Approximate values: calculated results with some random noise added.

Within the approximate dielectric-dependent hybrid+SOC approximation, the ΔE_v (first layer relative to the second layer) for the β-Ga2O3–β-Ga1.75In0.25O3 heterointerface (substrate: β-In0.25Ga1.75O3(−201)) (remark: this method failed a lab check: barrier for holes) takes the value about -0.2 eV.
What does approximate r2SCAN meta-GGA give for the interfacial segregation energy (Si bulk reference) of In substituting for Si at the interface between GaP and the Si(001) substrate (2D concentration of 1.69×10¹⁴ atoms per cm²)? about -0.84 eV.
Approximate r2SCAN meta-GGA | palladium containing dissolved iodine at 600 kelvin | ΔE_seg (deepest site) | -0.7 eV
At the approximate PBE0 level, the transition level (4+/3+) below E_c for a zirconium substitutional on aluminum next to a vacancy on the nitrogen sublattice in aluminum nitride (remark: Zr_Al–v_N(+4) may not be converged; at or just beyond a band edge in HSE06) is about 6.28 eV.
